According to ML-r²SCAN, TiZr₂HfNd (P4/nmm) has an incompressibility of 72 GPa.
At the ML-r2SCAN with HSE06 band edges level, interstitial nitrogen in VCa₂N₃ (Cmc2₁) (remark: further charges may be stable) shows an ε(0/-1) − E_v of 1.88 eV.
According to ML-r2SCAN+rVV10, cubic LaAlO₃(110)/cubic La(100) (remark: this method failed a lab check) has a work of separation (WoS) of 1.71 J/m2.
According to an ML model of the study of adsorption in HSE06 (starting from r2SCAN's structures), the (100) surface plane of Fe₂TbSiC (C2/c) has an adsorption energy E_ads of NH₃ calculated with the HSE06 hybrid functional of -1.26 eV.
According to ML-r2SCAN+rVV10 with HSE06 band edges, a film of Mo₅Si₃(100) on MgO(100) (remark: this method failed a lab check) has a barrier height Φ_Bn of 2.81 eV.
At the ML-r2SCAN+U level, ZnCs₆F₈ (Fm-3m) shows a hole effective mass m_p* of 4.9 mₑ.
At the ML-r²SCAN level, the (0001) surface of Nb3WOs (R-3m) shows a specific surface energy of 3.09 J/m2.
According to ML-r²SCAN, the (130) surface plane of YC₅B₂ (Immm) has a specific surface energy of 1.33 J/m2.
According to ML-r2SCAN+rVV10, Al(110)/CeO₂(110) (remark: this method failed a lab check) has a work of separation (WoS) of 2.37 J/m2.
At the ML model of a learned potential level, amorphous silicon aluminum lanthanum oxynitride (Al/(Si+Al+La) = 0.11, La/(Si+Al+La) = 0.06, N/(N+O) = 0.09) shows a volumetric mass density of 2.60 g/cm³.
According to ML-HSE06 + SOC, Zn0.5Cd0.5Se/In0.9375Al0.0625As0.75P0.25 on GaAs(001) (remark: this method failed a lab check) has a band offset CBM(In₀.₉₃₇₅Al₀.₀₆₂₅As₀.₇₅P₀.₂₅) − CBM(Zn₀.₅Cd₀.₅Se) of -0.13 eV.
According to ML-r2SCAN+rVV10, Li₃NbO₄(100)/cubic C(110) (remark: this method failed a lab check) has a work of separation (WoS) of 0.86 J/m2.